Estimates for ideal, clean interfaces

Task: estimate the ML-predicted r2SCAN+rVV10 result for a R-3m HgIn(01-12)/Fm-3m Pd(111) junction.
Answer: work of interfacial separation 3 J m-2

Task: estimate the ML-predicted r2SCAN+rVV10 result for a C2/m Gd3BiO3(001)/Fm-3m ThO2(111) junction.
Answer: work of interfacial separation 0.95 J m-2